The following values are all machine-learning estimates of the named functional's results, rather than calculations or measurements. Some random noise has been added.

Q: What is the ML-HSE binding energy (positive if they attract) (between neutral defects) for an interstitial Nb atom neighboring a substitutional P impurity at the Si site in zinc-blende SiGe (atomically ordered alloy)? A: about 1.0 eV.
The ML-HSE functional places the binding energy (positive if they attract) (between neutral defects) for Be on Ge's site next to C on Ge's site in diamond-cubic Ge (Fd-3m) at about 0.42 eV.
ML-HSE predicts the incremental binding energy (separate cluster and interstitial minus the combined complex, all neutral) for the ruthenium interstitial added to a vacancy decorated with four As on adjacent substitutional sites in diamond cubic silicon (Fd-3m, No. 227) to be 1.2 eV.
Estimated Eb (positive = bound) for neutral pair from neutral constituents for the platinum–vacancy complex (Ptᵢ–Va(Ge)) in Ge (ML-HSE): 3.2 eV.
We consider the Nb_Si-V_Ge associate in zinc-blende Si0.5Ge0.5 (F-43m, an ordered alloy), for which the ML-HSE binding energy (positive if they attract) (between neutral defects) is about 2.8 eV.
Note that the ML-HSE vacancy-dopant cluster binding energy (amount by which the neutral cluster lies below all its isolated neutral parts) for the vacancy-centred SnSiV cluster in diamond-cubic Ge (Fd-3m) is about 0.82 eV.
As for a dopant-vacancy complex of composition SP3V in diamond-cubic Ge, the total complex binding energy (summed formation energies of the neutral constituents minus that of the neutral cluster) with ML-HSE comes out at about 7.2 eV.
Result for Sr on Si's site next to interstitial O in diamond cubic Si (Fd-3m), ML-HSE level, binding energy (positive if they attract) (between neutral defects): 1.7 eV.
ML-HSE puts the E_b (neutral defects, positive = bound) for a complex of a substitutional copper impurity at the germanium site and an interstitial oxygen atom in zinc-blende Si0.5Ge0.5 (F-43m, No. 216, ordered alloy) at 0.9 eV.
The short answer is that the ML-HSE trap binding energy (last interstitial only, all species neutral, positive if trapped) for interstitial tantalum attached to a vacant site bordered by one In in substitutional positions in Ge is 2.70 eV.
In the ML-HSE description of Si-site Se complexed with an interstitial F atom in zinc-blende SiGe (ordered alloy structure), the binding energy of the complex (neutral defects, > 0 is attractive) is 1.6 eV.
[ML-HSE] The binding energy (positive if they attract) (between neutral defects) for the complex formed by a substitutional Br atom and a substitutional Pt atom in diamond cubic silicon (#227) is 2.1 eV.
Going by ML-HSE, the Eb for neutral defects (energy cost of separating the pair) for the complex formed by a substitutional Sr dopant and Ti at an interstitial site (Sr_Ge–Ti_i) in germanium (Ge) should be 2.55 eV.
What does ML-HSE give for the binding energy Eb for neutral defects (positive if bound) of interstitial Nb next to interstitial W in zinc-blende SiGe (F-43m, an ordered alloy)? 1.01 eV.
Turning to a complex of a substitutional barium impurity and a substitutional magnesium impurity (Ba_Ge–Mg_Ge) in diamond-cubic Ge, the ML-HSE binding energy (> 0 is attractive) for neutral pair from neutral constituents amounts to about 2.0 eV.
In the case of the Na–Y complex (Na_Si–Y_Ge) in zincblende Si0.5Ge0.5 (ordered alloy), the binding energy (positive if they attract) (between neutral defects) from ML-HSE is 3.0 eV.
The predicted interstitial trapping energy for interstitial molybdenum held at the vacancy-dopant cluster S4V in diamond-cubic germanium (#227) (remark: all defects neutral), using ML-HSE, is about 1.8 eV.
The short answer is that the ML-HSE association energy for neutral pair from neutral constituents (energy cost of separating the pair) for a pair made of substitutional bismuth and the fluorine interstitial in diamond-cubic Ge is 1.62 eV.
